crystal	symmetry	case	theory	remark	defect formation energy ΔHD,q (q = +1, EF = EV) [eV]
orthorhombic yttrium sesquioxide	Pnma	interstitial Ag atom, in the growth limit that most favours this defect	ML-r2SCAN with HSE06 band edges	further charges may be stable	1.52
zinc telluride	-	Mn on the Te site, in the growth limit that most favours this defect	ML-r2SCAN+rVV10 with HSE06 band edges	further charges may be stable	1.69
cubic dirubidium selenide	Fm-3m	interstitial H atom, in the growth limit that most favours this defect	ML-r2SCAN+rVV10 with HSE06 band edges	further charges may be stable	0.18
cubic Ba₄SeS₃	P-43m	F on the S site, in the growth limit that most favours this defect	ML-r2SCAN with HSE06 band edges	further charges may be stable	-1.95
monoclinic BAl₂P₃	Cc	Br on the P site, in the growth limit that most favours this defect	ML-r2SCAN with HSE06 band edges	further charges may be stable	1.05
monoclinic Bi₆ZnO₇(PO₄)₂	C2	Ag on the Zn site, in the growth limit that most favours this defect	ML-r2SCAN with HSE06 band edges	further charges may be stable	0.00
Ag2CdGeS4	Pmn21	N on S's site, in the growth that favours it most	ML-r2SCAN with HSE06 band edges	further charges may be stable	3.52
monoclinic Mg₂Ta₂O₇	C2/m	Mg vacancy, in the growth limit that most favours this defect	ML-r2SCAN with HSE06 band edges	further charges may be stable	3.11